Task: estimate the ML-r2SCAN+rVV10 result for AgGaS2 (110) (I-42d) on Cu (110) (Fm-3m), lattice match 4 (remark: this method failed a lab check).
Answer: W_sep 1.66 J/m2

Task: estimate the ML-r2SCAN+rVV10 result for the (0001) Ni6GaTe8Br3 surface (space group #164).
Answer: surface energy σ 0.11 J/m2